Estimates, from a fitted model

# ML-estimated volume per atom [Å³]; ML-estimated θ_D [K]
Ca2Al2Zn5O10 is 11.91 477
Na6SbSe6 is 26.3 195
Na6S2BrO8F is 14.62 360
Na2ZnPHO3F4 is 11.52 389
TiAl0.4Ga0.6 is 16.09 472
ZnO0.9S0.1P0.02 is 12.86 409
KMg3P3O11 is 12.35 587
Si4MoRh2.25Pt0.75 is 13.82 412
YFeSi2O7 is 11.49 591
CuH6In6N2O4 [C2/c] is 13.60 268
Li2CrP2S7 [C2/c] is 20.7 282
BiO6N3H6Cl4 is 14.39 202
Fe3H28Te4O30 is 8.96 412
K2Ag4OsO2 is 19.45 175
Sr5Ta4Cd2O2 is 23.7 227
Ba2MnHg3O7 is 16.54 209